Estimates for ideal, clean interfaces

[ML-estimated r2SCAN+rVV10] P42/mnm FeF2(001) on I4/mmm Ba2ZrO4(001): work of separation = 1.36 J/m^2
[ML-estimated r2SCAN+rVV10] TiNiSn (110) (F4̄3m) grown on MgAl₂O₄ (110) (Fd3̄m): work of separation = 2.02 J/m^2
[ML-estimated r2SCAN+rVV10] LuIr₂ (111) (Fd3̄m) grown on RuAl₂ (001) (Fddd) (remark: this method failed a lab check: work of separation): work of separation = 4.25 J/m^2
[ML-estimated r2SCAN+rVV10] Pb (110) (Fm3̄m) grown on TaS₃ (101̄) (P2₁/m): work of separation = 0.44 J/m^2
[ML-estimated r2SCAN+rVV10] Fm-3m Pd(100) on P63/mmc Hf(0001): work of separation = 5.88 J/m^2
[ML-estimated r2SCAN+rVV10] I41md NbP(001) on P6/mmm BaAg5(10-10): work of separation = 2.6 J/m^2
[ML-estimated r2SCAN+rVV10] P4132 Nb3Al2C(110) on Fm-3m AcH2(110): work of separation = 1.92 J/m^2
[ML-estimated r2SCAN+rVV10] RuTe₂ (110) (Pa3̄) grown on GaN (110) (F4̄3m): work of separation = 0.94 J/m^2
[ML-estimated r2SCAN+rVV10] MoO₂ (100) (P4₂/mnm) grown on In₄Sn₃O₁₂ (001) (P1̄) (remark: this method failed a lab check: work of separation): work of separation = 1.88 J/m^2
[ML-estimated r2SCAN+rVV10] Na(110) on NiGe(011) (MnP structure) (remark: this method has passed no lab check, and failed one on pairs that react): work of separation = 1.47 J/m^2
[ML-estimated r2SCAN+rVV10] SrMoO₄ (001) (I4₁/a) grown on La₄Ti₃O₁₂ (101̄4) (R3̄): work of separation = 1.07 J/m^2
[ML-estimated r2SCAN+rVV10] Pm-3m TiRe(110) on R-3m KErS2(0001) (remark: this method failed a lab check: work of separation): work of separation = 0.41 J/m^2
[ML-estimated r2SCAN+rVV10] WTe₂ (001) (Pmn2₁) grown on SrPd₅ (112̄1) (P6/mmm): work of separation = 1.34 J/m^2
[ML-estimated r2SCAN+rVV10] TiSi₂ (001) (Fddd) grown on BaAgSb (112̄0) (P6₃/mmc) (remark: this method failed a lab check: work of separation): work of separation = 1.4 J/m^2
[ML-estimated r2SCAN+rVV10] Nb₃Se₄ (101̄0) (P6₃/m) grown on K₂PdCl₄ (001) (P4/mmm) (remark: this method failed a lab check: work of separation): work of separation = 1.12 J/m^2
[ML-estimated r2SCAN+rVV10] P63/mmc Ti2AlN(0001) on P21/c Ba2Bi2O5(100) (remark: this method failed a lab check: work of separation): work of separation = 2.69 J/m^2
[ML-estimated r2SCAN+rVV10] Nb₃B₂ (111) (P4/mbm) grown on Re (0001) (P6₃/mmc): work of separation = 5.26 J/m^2
[ML-estimated r2SCAN+rVV10] Fm-3m PrH2(111) on I41/amd YSi2(001): work of separation = 1.61 J/m^2
[ML-estimated r2SCAN+rVV10] PbF₂ (111) (Fm3̄m) grown on RbLaO₂ (0001) (R3̄m): work of separation = 0.22 J/m^2
[ML-estimated r2SCAN+rVV10] Pb(001) on MgO(001) (rock salt structure) (remark: this method failed a lab check: a work of adhesion's change between two substrates): work of separation = 0.38 J/m^2
[ML-estimated r2SCAN+rVV10] Ta₂B (101) (I4/mcm) grown on NaI (110) (Fm3̄m) (remark: this method failed a lab check: work of separation): work of separation = 0.85 J/m^2
[ML-estimated r2SCAN+rVV10] MnPt (101) (P4/mmm) grown on TaTe₂ (201̄) (C2/m): work of separation = 1.2 J/m^2
[ML-estimated r2SCAN+rVV10] RuGe (100) (P2₁3) grown on GaGeTe (0001) (R3̄m): work of separation = 0.82 J/m^2
[ML-estimated r2SCAN+rVV10] Sn (101) (I4₁/amd) grown on IrSi (101) (Pnma): work of separation = 2.06 J/m^2
[ML-estimated r2SCAN+rVV10] P63/mmc Zn(0001) on I-42d ZnCN2(110) (remark: this method failed a lab check: work of separation): work of separation = 0.44 J/m^2
[ML-estimated r2SCAN+rVV10] Pd₂Si (0001) (P6̄2m) grown on TaTe₂ (201̄) (C2/m): work of separation = 1.29 J/m^2
[ML-estimated r2SCAN+rVV10] Co (0001) (P6₃/mmc) grown on GeSe (100) (Pnma) (remark: this method failed a lab check: work of separation): work of separation = 1.61 J/m^2
[ML-estimated r2SCAN+rVV10] Mg (101̄0) (P6₃/mmc) grown on YbIn (111) (Pm3̄m): work of separation = 1.7 J/m^2
[ML-estimated r2SCAN+rVV10] I4/mcm V5Si3(101) on Fd-3m YPt2(111): work of separation = 3.98 J/m^2
[ML-estimated r2SCAN+rVV10] R-3m Ti8C5(0001) on Fm-3m Pb(111): work of separation = 2.68 J/m^2
[ML-estimated r2SCAN+rVV10] MgCN₂ (112̄0) (R3̄m) grown on YTaO₄ (010) (P2/c): work of separation = 1.09 J/m^2
[ML-estimated r2SCAN+rVV10] P63/mmc Mg(0001) on P63/mmc Lu(10-11): work of separation = 1.92 J/m^2